Estimates, from a fitted model

# ML-estimated band gap [electronvolts]; ML-estimated bulk modulus B [gigapascals]; ML-estimated volume per atom [Å³]
Cu0.72Zn0.28SeO3 2.9, 40, 13.44
gadolinium scandium selenide Gd0.94Sc1.06Se3 1.2, 69, 24.1
barium neodymium sulfide BaNd2S4 2.8, 62, 25.9
PbC0.85Zr0.15O3 4.0, 51, 13.87
Cs2Mo4O13 3.3, 29, 17.21
AlAs0.1Sb0.9 1.6, 58, 28.2
PtSSe 0.9, 50, 19.34
barium thallium tin selenide BaTl2SnSe4 1.5, 23, 30.4
AsSiSr 0.9, 50, 25.8
AsO3 4.0, 51, 12.95
Cs2.91Na0.09Nb9Te4O32 3.3, 77, 15.41
ordered Sn0.5Ge0.5O2 4.0, 220, 10.64
rubidium gallium selenide RbGaSe2 2.7, 24, 30.2
H2O10P3Y (P21/c, monoclinic) 7.8, 49, 12.27
Li2TiSeO6 3.6, 90, 10.41
vanadium copper sulfide V2Cu3S8 1.0, 32, 20.1